# Properties predicted by machine learning for real and hypothetical materials

Crystal, Space group, Case, Theory, Remark, Result
rhombohedral Zn2TiWO6 (zinc titanium tungsten oxide), "R3, rhombohedral", -, ML-r2SCAN+U, -, enthalpy of formation -2.21 eV per atom
"monoclinic LuNbO4(010)/hexagonal MoSe2(0001) heterostructure, fit 2", -, -, ML-r2SCAN+rVV10 with HSE06 band edges, -, barrier height for holes going from LuNbO4 to MoSe2 -3.16 eV
amorphous Mg49Hf44Al7 oxide, -, -, ML-r²SCAN, a learned potential made the glass, low-frequency dielectric constant 14.8
monoclinic U2V2O11 (uranium vanadium oxide), "P21/c, monoclinic", -, ML-HSE, without LO-TO splitting, highest optical phonon frequency at Γ 1065 cm-1
SrCu6Te6Se, Imm2, -, ML-r²SCAN, -, shear modulus of elasticity 17.3 GPa
NbN(100)/1L MoSi2N4, -, -, ML-r2SCAN+rVV10, -, W_ad (unrelaxed) 0.66 J m⁻²
La2Zn2Ge, C2/m, -, ML-r²SCAN, -, enthalpy of formation -0.61 eV per atom
amorphous Ta81Si10P9 oxynitride with 50% N, -, -, ML-r2SCAN+rVV10, a learned potential made the glass, dens. 7.91 g/cm3
Ta4Se6S3, Pmma, -, ML-r2SCAN+rVV10, -, enthalpy of formation -0.97 eV per atom
tetragonal Sr4GeP4, "P42/nmc, tetragonal", -, ML-r2SCAN+rVV10, -, m_h* 1.00 mₑ
hexagonal LiCdF3 (lithium cadmium fluoride), "P6322, hexagonal", "fluorine self-interstitial, in the growth that favours it most", ML-r2SCAN with HSE06 band edges, further charges may be stable, defect formation energy E^f for a mid-gap Fermi level 0.94 eV
monoclinic Hf3TiO8 (hafnium titanium oxide), "P21, monoclinic", (001) face, ML-r2SCAN+rVV10, -, surface energy per unit area 1.62 J m⁻²
tellurium in aluminum at 700 K, -, -, ML-r²SCAN, -, Gibbs energy of GB segregation -1.08 eV
rhombohedral Sr2Ca3Sc5N10 (strontium calcium scandium nitride), "R-3m, rhombohedral", -, "ML-r2SCAN, quasi-harmonic to first order", -, direction-averaged linear expansion coefficient α_L(300 K) computed with the r2SCAN functional 11.0 ppm/K
cubic KBr(100)/tetragonal CuGaS2(101) heterostructure, -, -, ML-r2SCAN+rVV10 with HSE06 band edges, -, barrier height for holes going from KBr to CuGaS2 -1.87 eV
CuAu(101)/KCl(110) (rock salt structure), -, -, ML-r2SCAN+rVV10, this method failed a lab check, separation work 0.45 J m⁻²